crystal  functional  remark  WF_eff [eV]
Fe3Tc on amorphous HfO2  ML-r2SCAN meta-GGA  a learned potential made the glass; this method failed a lab check  4.19
ZrO<sub>2</sub>–Mg<sub>3</sub>Hf interface, with 2 O/nm² at the interface  ML-r2SCAN meta-GGA  a learned potential made the glass; this method failed a lab check  3.48
HfO<sub>2</sub>–AuSi<sub>3</sub> interface  ML-r2SCAN meta-GGA  a learned potential made the glass; this method failed a lab check  3.76
Al<sub>2</sub>O<sub>3</sub>–Be<sub>3</sub>Sc interface  ML-r2SCAN meta-GGA  a learned potential made the glass; this method failed a lab check  3.48
crystalline AlCr on amorphous Al2O3 with 2 O/nm² between them  ML-r2SCAN meta-GGA  a learned potential made the glass; this method failed a lab check  3.80
SiO<sub>2</sub>–Sr<sub>3</sub>Au interface  ML-r2SCAN meta-GGA  a learned potential made the glass; this method failed a lab check  2.89
Al<sub>2</sub>O<sub>3</sub>–crystalline NbTaN<sub>2</sub> interface  ML-r2SCAN meta-GGA  a learned potential made the glass; this method failed a lab check  4.86
HfO<sub>2</sub>–crystalline Hf<sub>3</sub>ZrN<sub>4</sub> interface, with 7 O/nm² at the interface  ML-r2SCAN meta-GGA  a learned potential made the glass; this method failed a lab check  4.19
Al<sub>2</sub>O<sub>3</sub>–crystalline IrPd interface, with 4.5 O/nm² at the interface  ML-r2SCAN meta-GGA  a learned potential made the glass; this method failed a lab check  6.12
HfSiO<sub>4</sub>–Co<sub>3</sub>Ir interface  ML-r2SCAN meta-GGA  a learned potential made the glass; this method failed a lab check  4.63
ZrO<sub>2</sub>–MgPt interface  ML-r2SCAN meta-GGA  a learned potential made the glass; this method failed a lab check  3.88
ZrO<sub>2</sub>–Al<sub>3</sub>Zr interface, with 4.5 O/nm² at the interface  ML-r2SCAN meta-GGA  a learned potential made the glass; this method failed a lab check  3.63
ZrO<sub>2</sub>–MoZr interface  ML-r2SCAN meta-GGA  a learned potential made the glass; this method failed a lab check  3.76
Al<sub>2</sub>O<sub>3</sub>–crystalline PdN interface  ML-r2SCAN meta-GGA  a learned potential made the glass; this method failed a lab check  4.61
ZrO<sub>2</sub>–V<sub>3</sub>Mo interface  ML-r2SCAN meta-GGA  a learned potential made the glass; this method failed a lab check  3.94
ZrO<sub>2</sub>–largely disordered Au<sub>3</sub>Cu interface  ML-r2SCAN meta-GGA  a learned potential made the glass; this method failed a lab check  4.69
ZrO<sub>2</sub>–BaPt interface  ML-r2SCAN meta-GGA  a learned potential made the glass; this method failed a lab check  3.57
ZrO<sub>2</sub>–crystalline Pt<sub>3</sub>Zr interface  ML-r2SCAN meta-GGA  a learned potential made the glass; this method failed a lab check  4.37
Ag3Y on amorphous HfO2  ML-r2SCAN meta-GGA  a learned potential made the glass; this method failed a lab check  3.48
Al<sub>2</sub>O<sub>3</sub>–InPt interface  ML-r2SCAN meta-GGA  a learned potential made the glass; this method failed a lab check  4.26
HfO<sub>2</sub>–crystalline Zr<sub>3</sub>HfN<sub>4</sub> interface, with 4.5 O/nm² at the interface  ML-r2SCAN meta-GGA  a learned potential made the glass; this method failed a lab check  4.05
HfO<sub>2</sub>–Si<sub>3</sub>Al interface  ML-r2SCAN meta-GGA  a learned potential made the glass; this method failed a lab check  3.49
HfSiO<sub>4</sub>–SnTa interface, with 7 O/nm² at the interface  ML-r2SCAN meta-GGA  a learned potential made the glass; this method failed a lab check  4.83
Al<sub>2</sub>O<sub>3</sub>–crystalline HfWC<sub>2</sub> interface, with 4.5 O/nm² at the interface  ML-r2SCAN meta-GGA  a learned potential made the glass; this method failed a lab check  4.05
SiO<sub>2</sub>–Mn<sub>3</sub>Ti interface  ML-r2SCAN meta-GGA  a learned potential made the glass; this method failed a lab check  3.94
Al<sub>2</sub>O<sub>3</sub>–Pt<sub>3</sub>Nb interface, with 4.5 O/nm² at the interface  ML-r2SCAN meta-GGA  a learned potential made the glass; this method failed a lab check  5.57
HfO<sub>2</sub>–HfV interface  ML-r2SCAN meta-GGA  a learned potential made the glass; this method failed a lab check  3.55
Pt3Bi on amorphous SiO2  ML-r2SCAN meta-GGA  a learned potential made the glass; this method failed a lab check  4.12
Al<sub>2</sub>O<sub>3</sub>–largely disordered AlLu interface  ML-r2SCAN meta-GGA  a learned potential made the glass; this method failed a lab check  3.32
Al<sub>2</sub>O<sub>3</sub>–Mn<sub>3</sub>Pd interface  ML-r2SCAN meta-GGA  a learned potential made the glass; this method failed a lab check  4.46
SiO<sub>2</sub>–crystalline NbZrC<sub>2</sub> interface  ML-r2SCAN meta-GGA  a learned potential made the glass; this method failed a lab check  3.89
Al<sub>2</sub>O<sub>3</sub>–crystalline NbAgN<sub>2</sub> interface, with 7 O/nm² at the interface  ML-r2SCAN meta-GGA  a learned potential made the glass; this method failed a lab check  5.56